Machine-learning estimates, not calculations

formula & theory & remark & interfacial work of separation [J/m²] \\
\hline
film of hexagonal Tc(10$\bar{1}$0) on hexagonal AlN(11$\bar{2}$0) & surrogate r2SCAN+rVV10 & this method failed a lab check: work of separation & 2.52 \\
P6422 TaSi2(10-11) on Fm-3m PbTe(111) & surrogate r2SCAN+rVV10 & this method failed a lab check: work of separation & 0.94 \\
Pm-3m ErMg(100) on Pnnm FeAs2(101) & surrogate r2SCAN+rVV10 & this method failed a lab check: work of separation & 3.2 \\
Fe(110) on LaScO3(010) (orthorhombic perovskite structure) & surrogate r2SCAN+rVV10 & this method failed a lab check: a work of adhesion's change between two substrates & 1.68 \\
CaCO$_3$(10$\bar{1}$4) covered by Ir(001) & surrogate r2SCAN+rVV10 & this method failed a lab check: a work of adhesion's change between two substrates & 0.9 \\
film of tetragonal Na$_2$HgO$_2$(001) on cubic CaO(100) & surrogate r2SCAN+rVV10 & - & 1.32 \\
film of cubic FeNi$_3$(110) on A15 Cr$_3$Si(110) & surrogate r2SCAN+rVV10 & - & 6.11 \\
film of InSe(0001) (P6$_3$/mmc) on β-BaO$_2$H$_2$(001) & surrogate r2SCAN+rVV10 & - & 0.32 \\